# Surrogate-model predictions for known or invented materials (not simulated directly)

Calculations on gallium titanium zirconium oxide glass (Ti/(Ga+Ti+Zr) = 0.34, Zr/(Ga+Ti+Zr) = 0.11) with ML-r²SCAN with HSE06's shift (remark: a learned potential made the glass; this method failed a lab check) yield a predicted optical gap E_opt from Tauc extrapolation of 4.33 eV.
With ML-r²SCAN with HSE06's shift, we obtain for NbZrON glass (29.2 at.% Nb, 4.4 at.% Zr, 35.9 at.% O and 30.6 at.% N) (remark: a learned potential made the glass; this method failed a lab check) a predicted optical gap E_opt from Tauc extrapolation of 2.91 eV.
With ML-r²SCAN with HSE06's shift, we obtain for Si–Te–Se glass (12 at.% Si, 22 at.% Te and 66 at.% Se) (remark: a learned potential made the glass; this method failed a lab check) a predicted optical gap E_opt from Tauc extrapolation of 1.11 eV.
With ML-r²SCAN with HSE06's shift, we obtain for Bi–As–Sb–Se glass (47 at.% Bi, 8 at.% As, 20 at.% Sb and 25 at.% Se) (remark: a learned potential made the glass; this method failed a lab check) a predicted optical gap E_opt from Tauc extrapolation of 0.59 eV.
Calculations on amorphous Hf52Ti29Co19 oxide with ML-r²SCAN with HSE06's shift (remark: a learned potential made the glass; this method failed a lab check) yield a predicted optical gap E_opt from Tauc extrapolation of 4.19 eV.
Calculations on silicon lanthanum zirconium oxide glass (La/(Si+La+Zr) = 0.22, Zr/(Si+La+Zr) = 0.03) with ML-r²SCAN with HSE06's shift (remark: a learned potential made the glass; this method failed a lab check) yield a predicted optical gap E_opt from Tauc extrapolation of 6.37 eV.
Calculations on hafnium lutetium lanthanum silicon oxide glass (Lu/(Hf+Lu+La+Si) = 0.22, La/(Hf+Lu+La+Si) = 0.16, Si/(Hf+Lu+La+Si) = 0.05) with ML-r²SCAN with HSE06's shift (remark: a learned potential made the glass; this method failed a lab check) yield a predicted optical gap E_opt from Tauc extrapolation of 5.55 eV.
Calculations on Ga–In–Se glass (44 at.% Ga, 10 at.% In and 46 at.% Se) with ML-r²SCAN with HSE06's shift (remark: a learned potential made the glass; this method failed a lab check) yield a predicted optical gap E_opt from Tauc extrapolation of 1.13 eV.
With ML-r²SCAN with HSE06's shift, we obtain for amorphous As99Nb1 oxide (remark: a learned potential made the glass; this method failed a lab check) a predicted optical gap E_opt from Tauc extrapolation of 4.28 eV.
Calculations on Ge–Te–Se glass (53 at.% Ge, 23 at.% Te and 24 at.% Se) with ML-r²SCAN with HSE06's shift (remark: a learned potential made the glass; this method failed a lab check) yield a predicted optical gap E_opt from Tauc extrapolation of 0.47 eV.
With ML-r²SCAN with HSE06's shift, we obtain for zirconium silicon titanium oxide glass (Zr0.61Si0.23Ti0.16O2) (remark: a learned potential made the glass; this method failed a lab check) a predicted optical gap E_opt from Tauc extrapolation of 4.52 eV.
With ML-r²SCAN with HSE06's shift, we obtain for Si–Sb–Se glass (32 at.% Si, 6 at.% Sb and 62 at.% Se) (remark: a learned potential made the glass; this method failed a lab check) a predicted optical gap E_opt from Tauc extrapolation of 2.21 eV.
With ML-r²SCAN with HSE06's shift, we obtain for aluminum lithium hafnium oxide glass (Li/(Al+Li+Hf) = 0.19, Hf/(Al+Li+Hf) = 0.18) (remark: a learned potential made the glass; this method failed a lab check) a predicted optical gap E_opt from Tauc extrapolation of 5.94 eV.
With ML-r²SCAN with HSE06's shift, we obtain for ZrHfON glass (24.4 at.% Zr, 15 at.% Hf, 24.2 at.% O and 36.4 at.% N) (remark: a learned potential made the glass; this method failed a lab check) a predicted optical gap E_opt from Tauc extrapolation of 2.89 eV.
Calculations on hafnium zirconium barium oxide glass (Zr/(Hf+Zr+Ba) = 0.4, Ba/(Hf+Zr+Ba) = 0.17) with ML-r²SCAN with HSE06's shift (remark: a learned potential made the glass; this method failed a lab check) yield a predicted optical gap E_opt from Tauc extrapolation of 5.32 eV.
With ML-r²SCAN with HSE06's shift, we obtain for amorphous Ti55Cu24Al21 oxide (remark: a learned potential made the glass; this method failed a lab check) a predicted optical gap E_opt from Tauc extrapolation of 3.88 eV.
Calculations on zirconium tellurium hafnium oxide glass (Zr0.65Te0.3Hf0.05O2) with ML-r²SCAN with HSE06's shift (remark: a learned potential made the glass; this method failed a lab check) yield a predicted optical gap E_opt from Tauc extrapolation of 4.10 eV.
Calculations on amorphous Se64Pb36 oxide with ML-r²SCAN with HSE06's shift (remark: a learned potential made the glass; this method failed a lab check) yield a predicted optical gap E_opt from Tauc extrapolation of 4.22 eV.
Calculations on magnesium hafnium aluminum oxide glass (Hf/(Mg+Hf+Al) = 0.31, Al/(Mg+Hf+Al) = 0.24) with ML-r²SCAN with HSE06's shift (remark: a learned potential made the glass; this method failed a lab check) yield a predicted optical gap E_opt from Tauc extrapolation of 5.57 eV.
With ML-r²SCAN with HSE06's shift, we obtain for La–Ge–As–P glass (11 at.% La, 22 at.% Ge, 62 at.% As and 5 at.% P) (remark: a learned potential made the glass; this method failed a lab check) a predicted optical gap E_opt from Tauc extrapolation of 1.09 eV.
With ML-r²SCAN with HSE06's shift, we obtain for HfNbON glass (29.5 at.% Hf, 5.6 at.% Nb, 48.7 at.% O and 16.2 at.% N) (remark: a learned potential made the glass; this method failed a lab check) a predicted optical gap E_opt from Tauc extrapolation of 3.40 eV.
Calculations on Ag–Ge–Si–Te glass (17 at.% Ag, 8 at.% Ge, 58 at.% Si and 17 at.% Te) with ML-r²SCAN with HSE06's shift (remark: a learned potential made the glass; this method failed a lab check) yield a predicted optical gap E_opt from Tauc extrapolation of 0.57 eV.
With ML-r²SCAN with HSE06's shift, we obtain for In–Ge–Se glass (40 at.% In, 24 at.% Ge and 36 at.% Se) (remark: a learned potential made the glass; this method failed a lab check) a predicted optical gap E_opt from Tauc extrapolation of 0.40 eV.
With ML-r²SCAN with HSE06's shift, we obtain for Ge–Sb–Se glass (22 at.% Ge, 43 at.% Sb and 35 at.% Se) (remark: a learned potential made the glass; this method failed a lab check) a predicted optical gap E_opt from Tauc extrapolation of 0.45 eV.